Surrogate-model predictions

ML-predicted hybrid DFT (HSE06) run on ferroelectric orthorhombic HfO2, N–Ca complex (N_O–Ca_Hf) finished: association energy for Ca_Hf^-2 + N_O^0 -> (Ca_Hf-N_O)^-2 (positive = bound) = -0.05 eV
ML-estimated hybrid DFT (HSE06) run on 4H-SiC (P63mc), Al on Si's site next to interstitial Mn finished: association energy for Al_Si^-1 + Mn_i^0 -> (Al_Si-Mn_i)^-1 (positive = bound) = 0.29 eV
surrogate hybrid DFT (HSE06) run on β-Ga2O3 (C2/m), In on Ga's site next to interstitial Cl finished: association energy for neutral pair from neutral constituents (positive = bound) = 0.13 eV
ML-estimated hybrid DFT (HSE06) run on corundum (Al2O3), H–Lu complex (H_i–Lu_Al) finished: association energy for Lu_Al^0 + H_i^+1 -> (Lu_Al-H_i)^+1 (positive = bound) = 0.27 eV
surrogate hybrid DFT (HSE06) run on GaN, H–Se complex (H_i–Se_N) finished: association energy for Se_N^+1 + H_i^+1 -> (Se_N-H_i)^+2 (positive = bound) = -0.51 eV
estimated hybrid DFT (HSE06) run on ordered Hf0.5Zr0.5O2 (Pc), Sc–In complex (Sc_Zr–In_Zr), an ordered alloy finished: association energy for In_Zr^-1 + Sc_Zr^-1 -> (In_Zr-Sc_Zr)^-2 (positive = bound) = -0.13 eV
ML-estimated hybrid DFT (HSE06) run on Si, Fe–Cu complex (Fe_i–Cu_i) finished: association energy for Cu_i^+1 + Fe_i^0 -> (Cu_i-Fe_i)^+1 (positive = bound) = 0.31 eV